Predictions of a model fitted to DFT for real and hypothetical materials (not first-principles results):

ML-r2SCAN+rVV10 predicts that C8Zn16CuN8Pt (space group P-1) has a mean sound speed of 2.90 km/s. ML-r²SCAN gives HfSbAsP (space group P-6m2) a mean sound speed of 2.22 km/s. ML-r²SCAN predicts that Ta3Ti6V12Zn2Bi9 (space group P-3m1) has a mean sound speed of 2.42 km/s. ML-r²SCAN gives Mg4RhGe (space group C2/c) a mean sound speed of 2.52 km/s. ML-r²SCAN predicts that In26CN27 (space group F-43m) has a mean sound speed of 3.25 km/s. ML-r²SCAN predicts that Te9IrRuRh (space group P-1) has a mean sound speed of 2.70 km/s. ML-r²SCAN gives AgOF (space group P-1) a mean sound speed of 1.27 km/s. ML-r2SCAN+rVV10 gives Li3Tm4Ge3B3S18 (space group I-4) a mean sound speed of 2.78 km/s.